Ta2V2Rh in I4/mmm / ML-DFT (r2SCAN) / TD: 351 K
LaNiRhGa2 in P4/nmm / ML-DFT (r2SCAN) / localized surface plasmon resonance quality factor −ε1/ε2 at 633 nm: 0.18
Tl2SiS3 in R-3 / ML-r2SCAN+rVV10 and r2SCAN / highest polar LO phonon frequency: 572 cm-1
SrWNiP2 in I-4m2 / ML-DFT (r2SCAN) / cohesive energy per atom: 5.00 eV/atom
RbAuS2 in P4/mbm / ML-r2SCAN+rVV10 shifted to the HSE06 gap / birefringence at a wavelength of 589 nm: 1.03
Y2VP2 in C2/m / ML-DFT (r2SCAN) / bulk modulus divided by modulus of rigidity: 1.44
Ti(0001)/LaGaO3(100) stack / ML-r2SCAN+rVV10 / vertical distance across the interface: 1.05 Å
HfCuIn5 in Cm / ML-DFT (r2SCAN) / CIELAB lightness: 85.1
In0.5625Ga0.4375P/Al0.625Ga0.375As heterojunction, strained to Si0.5Ge0.5 (001) / ML-HSE06 + spin-orbit coupling / estimated band gap Eg of Al0.625Ga0.375As: 1.80 eV
Cu3La2P2O9(HPO4)(OH)2 in Cc / ML-r2SCAN shifted to the HSE06 gap / estimated energy difference ΔE (absorption onset minus band gap): 0.075 eV
Fd-3m Si(110) on I41/amd LuPS4(100) / ML-r2SCAN+rVV10 with HSE06 band edges / CBO (Si − LuPS4): -0.41 eV
Mn3Ni9In3Al in Pm-3m / ML-DFT (r2SCAN) / volume: 13.0 Å3/atom
ZrW3C4 in Cmmm / ML-DFT (r2SCAN) / rms Fermi velocity ⟨v_F²⟩^(1/2): 6.27 ×10⁵ m/s
LiIrP2 in Cc / ML-DFT (r2SCAN) / hole eff. mass (c direction): 0.50 m₀
SiO2(100) [I-42d]/Na2O(111) interface / ML-r2SCAN+rVV10 with HSE06 band edges / CBO (SiO2 − Na2O): -0.14 eV
TiCuP in Pnma / ML-DFT (r2SCAN) / Poisson's coefficient ν: 0.290
Rh4Fe5Al in P4/mmm / ML-DFT (r2SCAN) / elastic constant C44: 111.1 GPa
Li2BaBe4O6 in P4/ncc / ML-DFT (r2SCAN) / effective mass of electrons along the crystallographic c axis: 1.79 m₀
Ca2In3Sb2 in C2/m / ML-DFT (r2SCAN) / D(EF): 0.304 per eV per atom
C6H6CaCl2N4 in P2_1/c / ML-r2SCAN+rVV10 shifted to the HSE06 gap / birefringence at a wavelength of 589 nm: 0.25
Ti2VPtN in P4/mmm / ML-DFT (r2SCAN) / rms Fermi velocity ⟨v_F²⟩^(1/2): 3.25 ×10⁵ m/s
Hf4MoTe in P-62m / ML-DFT (r2SCAN) / unsigned degree of spin polarisation at EF: 2.4 %
LaPd4Ni6 in P-6m2 / ML-DFT (r2SCAN) / cohesive energy per atom: 4.53 eV/atom
Sc3TeCl7 in I-4m2 / ML-r2SCAN+rVV10 shifted to the HSE06 gap / n at 589 nm: 2.19
Ta2PtRhMg2 in Pmn2_1 / ML-DFT (r2SCAN) / D(EF): 0.529 per eV per atom
NaHgNbO4 in Cm / ML-DFT (r2SCAN) / electron effective mass for density of states calculations: 0.93 m₀
LaCuRhGe2 in P4/nmm / ML-DFT (r2SCAN) / spectral extent of optical hyperbolicity: 0.000 eV
Zr3SiO8 in I-42m, (001) surface, from the bulk band edges / ML-hybrid DFT (HSE06) / conduction band minimum below the vacuum level: 3.14 eV
Mg2Ta2Nb3Al5V3 in P3m1 / ML-DFT (r2SCAN) / DOS at the Fermi level (SOC included): 0.537 per eV per atom
Sr7Al6Ga2O19 in P2_1 / ML-DFT (r2SCAN) / valence-band density-of-states effective mass: 12.1 m₀
BiInBr4 in I41/amd / ML-DFT (r2SCAN) / estimated band-gap energy (incl. SOC): 1.47 eV
Sr2BaPd9 in P4/mmm / ML-DFT (r2SCAN) / ε″ (interband, 0.75 eV): 19.8